Formula; Symmetry; Theory; ⟨ε_2^inter⟩ (800–2500 nm)
DyMgPdAg; #160; ML-r2SCAN meta-GGA; 30.6